Estimates for ideal, clean interfaces

{"compound": "P6/mmm HfB2(0001) on P-4m2 HgCdTe2(100) [zincblende (110)]", "method": "surrogate r2SCAN+rVV10", "remark": "this method failed a lab check: work of separation", "work of separation [J/m²]": 2.52}
{"compound": "P4/mmm MnIr(112) on I4/mcm CuAl2(101)", "method": "surrogate r2SCAN+rVV10", "work of separation [J/m²]": 3.87}
{"compound": "YH2(110) [Fm-3m] on a CdF2(110) [Fm-3m] substrate", "method": "surrogate r2SCAN+rVV10", "remark": "this method failed a lab check: work of separation", "work of separation [J/m²]": 2.55}
{"compound": "Sn(100) [I4_1/amd] on a LaCuOSe(101) [P4/nmm] substrate", "method": "surrogate r2SCAN+rVV10", "remark": "this method failed a lab check: work of separation", "work of separation [J/m²]": 0.63}
{"compound": "TaN(11-20) [P-62m] on a LaPd3(100) [Pm-3m] substrate", "method": "surrogate r2SCAN+rVV10", "work of separation [J/m²]": 2.59}
{"compound": "BaZrO3(100) [Pm-3m] on a CaNb2O4(100) [Pbcm] substrate", "method": "surrogate r2SCAN+rVV10", "work of separation [J/m²]": 1.29}
{"compound": "LiTl(100) [Pm-3m] on a BaSnF6(10-10) [R-3] substrate", "method": "surrogate r2SCAN+rVV10", "remark": "this method failed a lab check: work of separation", "work of separation [J/m²]": 1.3}
{"compound": "W(110) bonded to VSi-ended V3Si(001)", "method": "surrogate r2SCAN+rVV10", "remark": "this method has passed no lab check, and failed one on pairs that react", "work of separation [J/m²]": 5.44}
{"compound": "SrGa4(112) [I4/mmm] on an Ag2F(01-11) [P-3m1] substrate", "method": "surrogate r2SCAN+rVV10", "work of separation [J/m²]": 1.64}
{"compound": "TaSi2(0001) [P6_422] on a TiAl(101) [P4/mmm] substrate", "method": "surrogate r2SCAN+rVV10", "work of separation [J/m²]": 4.45}
{"compound": "P63/mmc Zr(10-11) on P-43m Cu3TaTe4(100)", "method": "surrogate r2SCAN+rVV10", "remark": "this method failed a lab check: work of separation", "work of separation [J/m²]": 1.87}
{"compound": "Zr(0001) bonded to RuO2(101)", "method": "surrogate r2SCAN+rVV10", "remark": "this method has passed no lab check, and failed one on pairs that react", "work of separation [J/m²]": 6.05}
{"compound": "ZnWO4(110) [P2/c] on a ZnS(0001)A [P6_3mc] substrate", "method": "surrogate r2SCAN+rVV10", "work of separation [J/m²]": 1.04}
{"compound": "RbF(100) [Fm-3m] on a CsCl(100) [Pm-3m] substrate", "method": "surrogate r2SCAN+rVV10", "work of separation [J/m²]": 0.25}
{"compound": "LuPd(111) [Pm-3m] on a LaCuOSe(101) [P4/nmm] substrate", "method": "surrogate r2SCAN+rVV10", "remark": "this method failed a lab check: work of separation", "work of separation [J/m²]": 1.82}
{"compound": "Hf5Si3(0001) [P6_3/mcm] on a BaZnOS(011) [Cmcm] substrate", "method": "surrogate r2SCAN+rVV10", "remark": "this method failed a lab check: work of separation", "work of separation [J/m²]": 1.99}
{"compound": "I4/mmm Y2BiO2(103) on I4/mmm Gd2BiO2(101)", "method": "surrogate r2SCAN+rVV10", "work of separation [J/m²]": 1.25}
{"compound": "MoTe2(0001) [P6_3/mmc] on a LiC(011) [Immm] substrate", "method": "surrogate r2SCAN+rVV10", "work of separation [J/m²]": 0.31}
{"compound": "ScPt3(110) [Pm-3m] on a Zr5Al3C(10-10) [P6_3/mcm] substrate", "method": "surrogate r2SCAN+rVV10", "work of separation [J/m²]": 4.77}
{"compound": "P63/mmc Mg(0001) on Cmcm KCuO2(110)", "method": "surrogate r2SCAN+rVV10", "remark": "this method failed a lab check: work of separation", "work of separation [J/m²]": 2.51}
{"compound": "Pa-3 PtP2(110) on P42/mnm SnO2(100)", "method": "surrogate r2SCAN+rVV10", "work of separation [J/m²]": 1.46}
{"compound": "Ta(110) [Im-3m] on an ErMg(100) [Pm-3m] substrate", "method": "surrogate r2SCAN+rVV10", "work of separation [J/m²]": 2.95}
{"compound": "CuAu(110) [P4/mmm] on a PtS(100) [P4_2/mmc] substrate", "method": "surrogate r2SCAN+rVV10", "remark": "this method failed a lab check: work of separation", "work of separation [J/m²]": 2.1}
{"compound": "Li(110) bonded to S-ended Ti2SC(0001)", "method": "surrogate r2SCAN+rVV10", "remark": "this method has passed no lab check, and failed one on pairs that react", "work of separation [J/m²]": 2.94}